Formula & Symmetry & Case & Theory & Result \\
\hline
CsNiW$_3$(001) surface & I4mm & - & ML-RPBE & DFT-RPBE CO adsorption energy -0.60 eV \\
PdCu5Zn6 & Cmmm & (100) surface & ML-DFT-r2SCAN & H adsorption energy (r2SCAN) -0.22 eV \\
Ti$_3$NbSn$_2$(001) surface & Cmmm & - & ML-RPBE & DFT (RPBE) adsorption energy for H* -1.02 eV \\
CuZr$_4$Te$_8$(100) surface & F$\bar{4}$3m & - & ML-RPBE & DFT (RPBE) adsorption energy for H* 0.54 eV \\
Ni$_5$Pd$_{10}$Au$_3$(0001) surface & P$\bar{3}$m1 & - & ML-DFT-r2SCAN & H adsorption energy (r2SCAN) -0.11 eV \\
Ta$_4$GeC$_2$S(210) surface & P4$_2$/nnm & - & ML-DFT-r2SCAN & H adsorption energy (r2SCAN) -0.43 eV \\
InAl3O6 & P-1 & (010) surface & an ML model of the study of adsorption in HSE06+D4 (starting from r²SCAN's structures) & adsorption energy E$_{ads}$ of CO calculated using HSE06 with the D4 dispersion correction -0.34 eV \\
Ce3Fe2Se8 & I4/mmm & (112) surface & an ML model of the study of adsorption in HSE06 (starting from r²SCAN's structures) & HSE06 adsorption energy of H$_2$O -0.79 eV \\
CeRhAuSi(111) surface & Cmcm & - & an ML model of the study of adsorption in HSE06+D4 (starting from r²SCAN's structures) & O adsorption energy (HSE06+D4) -1.79 eV \\
Dy3Ni13B2 & P6/mmm & (10-10) surface & an ML model of the study of adsorption in HSE06 (starting from r²SCAN's structures) & HSE06 adsorption energy of OH -1.81 eV \\
RhBiP(100) surface & P2$_1$/c & - & ML-DFT-r2SCAN & S adsorption energy (r2SCAN) -0.52 eV \\
Tb$_2$MoRh$_3$(10$\bar{1}$0) surface & P6$_3$/mmc & - & ML-DFT-r2SCAN & S adsorption energy (r2SCAN) -3.42 eV \\
Pt$_4$CuGa$_2$(101) surface & Ibam & - & ML-RPBE & DFT-RPBE OH adsorption energy 0.41 eV \\
Ti$_{11}$S$_4$(001) surface & C2/m & - & ML-DFT-r2SCAN & H adsorption energy (r2SCAN) -1.48 eV \\
CaMg$_6$In$_2$(103) surface & P4/mmm & - & ML-DFT-r2SCAN & H adsorption energy (r2SCAN) -0.34 eV \\
NbMnGa(100) surface & Amm2 & - & ML-RPBE & DFT (RPBE) adsorption energy for H* -0.49 eV \\